Machine-learning estimates, not calculations

Within estimated HSE06, an extra, interstitial C atom paired with a Cu interstitial in monoclinic ZrO2 in P21/c is found to have a binding energy at E_F = mid-gap of -0.06 eV.
A complex of a vanadium interstitial defect and C substituting for O in rutile TiO₂ was studied in estimated DFT-HSE06, where its pair binding energy (energy released on pairing) for (C_O-vanadiumᵢ)•••••• from C_O•••• + vanadiumᵢ•• equals -0.03 eV.
Within estimated r2SCAN, the +4 state of interstitially diffusing Mo in zinc-blende AlAs is found to have a migration barrier of 1.99 eV.
Interstitial Ta diffusion in BeO in P63mc (wurtzite, charge +3) was studied in ML-predicted HSE06, where its long-range migration barrier equals 2.19 eV.
Within ML-predicted HSE06, an empty C lattice site next to Si occupying one C site in 4H-SiC is found to have a stabilization energy of the pair in Si_C(0) + v_C(-1) → Si_C–v_C(-1) of 1.37 eV.
A nearest-neighbor pair of Fe replacing a Mg atom and As substituting for O in rock-salt MgO was studied in surrogate HSE06 (remark: shallow levels aren't counted), where its 0/-1 ionization level above the VBM equals 4.19 eV.
The 1NN complex of one Ni atom in an interstitial position with a single Zr atom replacing Mo in bulk 2H-MoS2 was studied in estimated HSE06, where its charge-neutral pair binding energy equals 1.94 eV.
Within ML-HSE06, the Fe_Zn-Nb_In complex in InGaZnO4 in P2/m (an ordered alloy) (remark: shallow levels aren't counted) is found to have a +3/+2 level relative to the VBM of 1.5 eV.
Within ML-predicted HSE06, Te on O's site next to interstitial O in alpha-Al2O3 (remark: shallow levels aren't counted) is found to have an energy of the +2/+1 transition above the valence band top of 2.08 eV.
The first-neighbour pair formed by Hf occupying one Zn site and C occupying one Zn site in sphalerite ZnTe was studied in ML-HSE06 (remark: shallow levels aren't counted), where its E(+4/+2) − E_VBM equals 0.15 eV.
Mobile interstitial Ti carrying total charge +1 in ZnSe in F-43m (zinc-blende) was studied in surrogate HSE06, where its migration enthalpy equals 1.3 eV.
Within surrogate HSE06, Be on Ga's site next to P on O's site in monoclinic Ga2O3 (remark: shallow levels aren't counted) is found to have a transition level below conduction band (+2/0) of 1.68 eV.
A complex of interstitial Co and Ti substituting for Ge at nearest-neighbour separation in quartz-type GeO2 was studied in estimated HSE06, where its binding energy (positive if they attract) (Ti_Ge(0) + Co_i(+2) → Ti_Ge–Co_i(+2)) equals 0.18 eV.
One Si atom in place of a host Hf atom adjacent to Mo on the Hf sublattice in m-HfO2 was studied in surrogate HSE06, where its binding energy (positive if they attract) (between neutral defects) equals 0.1 eV.
The N_P-Nb_Ga pair in zinc-blende GaP in F-43m was studied in ML-HSE06, where its binding energy for N_P(0) + Nb_Ga(+2) → N_P–Nb_Ga(+2) equals -0.03 eV.
Mobile interstitial B, q = -1 in LiTaO3 (rhombohedral) was studied in surrogate r2SCAN, where its activation energy for migration equals 1.33 eV.
Within ML-predicted HSE06, a S_N substitution paired with interstitial beryllium in wurtzite GaN in P63mc is found to have a binding energy for E_F pinned at the valence band's top of -1.13 eV.
Si substituting for Ga with a single Cd atom replacing Ga as its nearest neighbour in zinc-blende GaAs was studied in estimated HSE06, where its binding energy when E_F lies at mid-gap equals 0.34 eV.
A nearest-neighbor pair of interstitial nitrogen and a F_i interstitial in bixbyite Y2O3 was studied in ML-predicted HSE06 (remark: shallow levels aren't counted), where its location of ε(+2/+1) above the valence band edge equals 1.2 eV.
Mn_Al + V_Al complex with charge -3 in AlN (wurtzite) was studied in ML-estimated HSE06, where its migration enthalpy equals 2.57 eV.
Cr migration by the interstitial mechanism in SiO2 in P3221 (α-quartz, charge +1) was studied in ML-estimated r2SCAN, where its migration energy equals 0.35 eV.
Within ML-predicted HSE06, the La_B-Cu_i pair in BN in F-43m is found to have a binding energy (Fermi level at the conduction band's bottom) of 1.13 eV.
Within ML-estimated HSE06, the Sn_Zn substitutional defect with the S_O substitutional defect as its nearest neighbour in wurtzite ZnO in P63mc is found to have a fixed-charge binding energy (q = +2) of -0.03 eV.
A lithium atom at an interstitial site beside a molybdenum atom occupying a silicon site in orthorhombic Si2N2O was studied in surrogate HSE06, where its energy released by the reaction Mo_Si(-1) + Li_i(-1) → Mo_Si–Li_i(-2) equals 0.65 eV.